Crystal & Space group & Functional & Estimated band gap [eV] \\
\hline
As$_{4}$Ca$_{2}$CrMn & Pmmn & ML-r²SCAN & 0.00 \\
ZrGe2Si & Cmcm & ML-r²SCAN & 0.00 \\
Al$_{24}$GeNi$_{7}$Ta$_{16}$ & P2$_{1}$/m & ML-r²SCAN & 0.00 \\
YIn2AlSi & Imma & ML-r²SCAN & 0.00 \\